Note: every value here is a machine-learned estimate of the named method's result; none was calculated or measured. Some random noise has been added.

If you need the segregation energy (best interface site versus semiconductor bulk, negative values favour pile-up) for the Pd_i defect in the interfacial region of Pt/Ge (111) (remark: an idealized interface), estimated r²SCAN gives -1.91 eV.
In the case of diamond-cubic Ge (Fd$\bar{3}$m) containing the titanium interstitial attached to the BiV complex, the interstitial trapping energy (energy before capture minus energy after, neutral charge states throughout) from estimated HSE06 is about 2.2 eV.
We report the estimated HSE06 binding energy for neutral defects (energy released on pairing) for P on B's site next to Sn on B's site in BN (F-43m) as 0.6 eV.
Estimated HSE06 E<sub>bind</sub> for neutral pair from neutral constituents (positive if bound) for Pt<sub>Si</sub>–Co<sub>i</sub> in 3C-carborundum: 2.18 eV.
For the impurity-modified work of separation for a film of Ta (110) on rhombohedral oxyfluoride-structured YOF (0001) with 8.1 sulfur atoms per square nanometre at the interface (remark: this method failed a lab check: a work of adhesion's change between two substrates), the estimated r²SCAN+rVV10 value is about 0.3 J/m^2.
If estimated r²SCAN+rVV10 is used for the W (110)-on-HfO2 (110) (polar orthorhombic hafnia type) interface carrying a sheet density of 9.6e14 titanium atoms per cm² (remark: this method failed a lab check: a work of adhesion's change between two substrates), the resulting relaxed film-substrate work of separation is 2.8 J/m^2.
In estimated HSE06, the binding energy (positive if they attract) (between neutral defects) associated with the (Li<sub>i</sub> + V<sub>Hf</sub>) complex in monoclinic ordered Hf<sub>0.5</sub>Zr<sub>0.5</sub>O<sub>2</sub> (No. 7, an ordered alloy) is 5.9 eV.
For the Hf_i defect bound to the dopant-decorated vacancy Sb4V in silicon-I (remark: all defects neutral), the interstitial-to-cluster binding energy expected from estimated HSE06 is 1.2 eV.
Question: For an O–Fe defect pair (O_i–Fe_i) in diamond-cubic Ge, what is the association energy (positive if bound) for neutral defects in estimated HSE06? Answer: 0.8 eV.
Entry for an overlayer of Sn (100) on MnP-structured PtSi (210) with 0.25 ML of hydrogen at the buried interface (remark: not checked against measurements): estimated r²SCAN impurity-modified work of separation = about 1.1 J/m^2.
According to estimated HSE06, the pairing energy (neutral defects, energy released on pairing) for Ge on Zn's site next to Mn on Zn's site in zinc-blende ZnS (F-43m) equals 1.58 eV.
What does estimated HSE06 give for the capture energy (drop in energy on adding one neutral interstitial to the neutral cluster) of the defect in diamond-cubic Ge (Fd-3m) made by adding the boron interstitial to a dopant-vacancy complex of composition BiV? 4.66 eV.
If you need the segregation energy (dopant energy at the best interface site minus that inside the semiconductor) for aluminum substituting for Si at the interface of SiGe (110) with an overlayer of Hf5Ge3 (remark: an idealized interface), estimated r²SCAN gives about -1.0 eV.
If estimated r²SCAN is used for selenium substituting for Si placed at the NiSi2-on-SiGe (001) interface (remark: an idealized interface), the resulting segregation energy (dopant energy at the best interface site minus that inside the semiconductor) is -1.0 eV.
Method: estimated HSE06; property: binding energy (positive if they attract) (between neutral defects); structure: C on O's site next to Co on Si's site in ZrSiO4 (I41/amd); value: 2.9 eV.
For a system consisting of F on Ge's site next to vanadium on Si's site in zinc-blende SiGe (F-43m, an ordered alloy), the estimated HSE06 E_bind for neutral pair from neutral constituents (positive = bound) is 2.2 eV.
The estimated r²SCAN functional places the relaxed work of separation for the Ag (001)/TaN (10-10) (tungsten carbide type) junction incorporating boron at a dose of 1.3e15 cm^-2 (remark: not checked against measurements) at about 1.2 J/m^2.
The estimated r²SCAN data give the work of adhesion (energy per area to part the interface into relaxed surfaces, leaving the impurity where the energy is lower) for Cr (110)/rock salt-structured NbN (001) with 1.7e14 atoms/cm² of carbon between film and substrate (remark: not checked against measurements) as 2.5 J/m^2.
